Estimated by a model fitted to DFT

With surrogate r2SCAN+rVV10, we obtain for AlSb(110) [F-43m] with a MnPt(110) [P4/mmm] overlayer (remark: this method failed a lab check: work of separation) a work of separation of 2.12 J/m².
With surrogate r2SCAN+rVV10, we obtain for Ba2ZnN2(001) [I4/mmm] with a CuCrO2(1-102) [R-3m] overlayer a work of separation of 1.01 J/m².
Calculations on LaRh(001) [Cmcm] with a Cu(100) [Fm-3m] overlayer with surrogate r2SCAN+rVV10 yield a work of separation of 2.47 J/m².
Calculations on SnS2(0001) [P-3m1] with a Sb(0001) [R-3m] overlayer with surrogate r2SCAN+rVV10 (remark: this method failed a lab check: work of separation) yield a work of separation of 0.29 J/m².
Calculations on Rh2P(100) [Fm-3m] with a Nb5Se4(110) [I4/m] overlayer with surrogate r2SCAN+rVV10 yield a work of separation of 2.68 J/m².
With surrogate r2SCAN+rVV10, we obtain for Bi12GeO20(110) [I23] with a ZnCr2O4(110) [Fd-3m] overlayer a work of separation of 1.14 J/m².
Calculations on ZrB2(0001) [P6/mmm] with a MoTe2(001) [P21/m] overlayer with surrogate r2SCAN+rVV10 yield a work of separation of 2.14 J/m².
Calculations on Cmcm YGe3(001) on R-3m RbTbS2(0001) with surrogate r2SCAN+rVV10 (remark: this method failed a lab check: work of separation) yield a work of separation of 0.28 J/m².
With surrogate r2SCAN+rVV10, we obtain for TlBiTe2(0001) [R-3m] with a Fe2O3(0001) [R-3c] overlayer a work of separation of 0.66 J/m².
With surrogate r2SCAN+rVV10, we obtain for Pt3Sn(111) on NbB(010) (CrB structure) (remark: this method has passed no lab check, and failed one on pairs that react) a work of separation of 4.24 J/m².
Calculations on CdSiAs2(101) [I-42d] with a CuI(110) [F-43m] overlayer with surrogate r2SCAN+rVV10 yield a work of separation of 0.38 J/m².
With surrogate r2SCAN+rVV10, we obtain for BaSe3(001) [P-421m] with a Na2HgO2(001) [I4/mmm] overlayer a work of separation of 0.25 J/m².